Estimates, from a fitted model

Table. ML-estimated forbidden gap [eV].
CdSe$_{0.57}$S$_{0.43}$ | 1.9
Bi0.4Y0.6FO | 3.9
K$_{2}$MnGe$_{2}$Se$_{6}$ | 1.9
Sr$_{2}$Nb$_{2}$Co$_{2}$O$_{9}$ | 2.3
tetragonal Tb$_{2}$S$_{2}$O$_{7}$ [P4$_{2}$/ncm, tetragonal] | 6.1
CaBi$_{2}$S$_{4}$ | 1.2
Al$_{2}$GeBr$_{6}$O | 4.3
Ge$_{0.13}$Pb$_{0.87}$Se | 0.24
Rb3AsRu2O11 | 1.3
Ca$_{2}$YbSbO$_{6}$ | 3.4
Mg$_{3}$B$_{1.4}$Al$_{0.6}$O$_{6}$ | 7.1
Sr$_{3}$Ge(InSe$_{4}$)$_{2}$ | 2.2
Fe0.95Ru0.05As2 | 0.22
Ba$_{0.95}$Mg$_{0.05}$Cu$_{2}$SiSe$_{4}$ | 2.6
EuSnS3 | 1.4
Tb$_{0.99}$Gd$_{0.01}$ClO | 5.4